Machine-learning estimates, not calculations

Calculations on Sb(0001)/MgF2(101) with estimated r2SCAN+rVV10 (remark: this method failed a lab check: a work of adhesion's change between two substrates) yield a work of separation of 0.2 J/m2.
With estimated r2SCAN+rVV10, we obtain for hexagonal VB2(10-12) on a cubic ZrC(100) substrate a work of separation of 2.8 J/m2.
With estimated r2SCAN+rVV10, we obtain for P42/mnm SnO2(101) on R-3m RbDyO2(0001) a work of separation of 0.6 J/m2.
Calculations on Pm-3n V3Ge(100) on Fm-3m MgS(100) with estimated r2SCAN+rVV10 (remark: this method failed a lab check: work of separation) yield a work of separation of 1.2 J/m2.
Calculations on Mn5Si3-type Y5Si3(0001) on a CsCl-type TbZn(111) substrate with estimated r2SCAN+rVV10 yield a work of separation of 2.6 J/m2.
With estimated r2SCAN+rVV10, we obtain for rock-salt HoS(100) on a bcc W(100) substrate a work of separation of 2.5 J/m2.
With estimated r2SCAN+rVV10, we obtain for rhombohedral KNdTe2(10-14) on a cubic BP(110) substrate a work of separation of 0.8 J/m2.
Calculations on rutile IrO2(100) on a cubic RbBr(100) substrate with estimated r2SCAN+rVV10 (remark: this method failed a lab check: work of separation) yield a work of separation of 0.4 J/m2.
Calculations on Pnnm CuSe2(101) on Pm-3m PdCu3(111) with estimated r2SCAN+rVV10 yield a work of separation of 1.8 J/m2.
Calculations on Fm-3m Mg2Ge(111) on R-3m RbHoS2(0001) with estimated r2SCAN+rVV10 yield a work of separation of 0.2 J/m2.
Calculations on Pm-3m YZn(110) on Fd-3m TiW(111) [bcc (111)] with estimated r2SCAN+rVV10 yield a work of separation of 3.1 J/m2.
With estimated r2SCAN+rVV10, we obtain for fluorite CaF2(110) on a rhombohedral NaInSe2(01-12) substrate a work of separation of 0.2 J/m2.
With estimated r2SCAN+rVV10, we obtain for antiperovskite Ti3InN(110) on a bcc Nb(111) substrate a work of separation of 4.6 J/m2.
With estimated r2SCAN+rVV10, we obtain for Im-3m Ta(100) on P63mc ZnO(11-20) (remark: this method failed a lab check: work of separation) a work of separation of 3.1 J/m2.
With estimated r2SCAN+rVV10, we obtain for cubic ZrIr3(110) on an α-MoGe2(001) substrate a work of separation of 4.7 J/m2.
With estimated r2SCAN+rVV10, we obtain for perovskite SrBiO3(011) on a cubic ZnGa2O4(111) substrate a work of separation of 2.7 J/m2.
Calculations on monoclinic V2O5(001) on a monoclinic MnPS3(001) substrate with estimated r2SCAN+rVV10 yield a work of separation of 0.2 J/m2.
Calculations on tetragonal SrTiN2(001) on a cubic ScPdSb(100) substrate with estimated r2SCAN+rVV10 yield a work of separation of 0.9 J/m2.
With estimated r2SCAN+rVV10, we obtain for tetragonal Sr3Ti2O7(001) on a trigonal Tm2O2S(0001) substrate a work of separation of 0.8 J/m2.
With estimated r2SCAN+rVV10, we obtain for Cmcm HfGe2(021) on P63/mcm Zr5Si3(10-10) a work of separation of 3.1 J/m2.
Calculations on hexagonal BaAg5(0001) on a hexagonal Hf(0001) substrate with estimated r2SCAN+rVV10 yield a work of separation of 2.8 J/m2.
With estimated r2SCAN+rVV10, we obtain for hexagonal Ru(0001) on a cubic Fe(111) substrate a work of separation of 4.4 J/m2.
Calculations on P63/mmc NbSe2(0001) on I4122 CdAs2(100) with estimated r2SCAN+rVV10 (remark: this method failed a lab check: work of separation) yield a work of separation of 0.7 J/m2.
With estimated r2SCAN+rVV10, we obtain for C2/m Ni3Sn4(20-1) on Im-3m V(100) a work of separation of 3.6 J/m2.